Within ML-r²SCAN+rVV10, Sb(0001) on top of Sr-ended SrZrO3(101) (remark: this method failed a lab check) is found to have a work of separation of 0.36 J m⁻².

Within ML-r²SCAN+rVV10, Ta(110) on Mo2N(100) (anti-anatase structure) (remark: this method failed a lab check) is found to have a work of separation of 4.57 J m⁻².

CuZn(110) on top of NbO(110) was studied in ML-r²SCAN+rVV10 (remark: this method failed a lab check), where its work of separation equals 2.56 J m⁻².

V(110) on RuO2(100) (rutile structure) was studied in ML-r²SCAN+rVV10 (remark: this method failed a lab check), where its work of separation equals 5.76 J m⁻².

Ir(111) on top of Pd2Si(0001) was studied in ML-r²SCAN+rVV10 (remark: this method failed a lab check), where its work of separation equals 3.63 J m⁻².

Within ML-r²SCAN+rVV10, CuAu(101) on top of Sn-ended Zr2SnC(0001) (remark: this method failed a lab check) is found to have a work of separation of 2.37 J m⁻².

Li(110) on top of rutile-structured GeO2(100) was studied in ML-r²SCAN+rVV10 (remark: this method failed a lab check), where its work of separation equals 2.75 J m⁻².

Within ML-r²SCAN+rVV10, W(110) on TiC(110) (rock salt structure) (remark: this method failed a lab check) is found to have a work of separation of 5.60 J m⁻².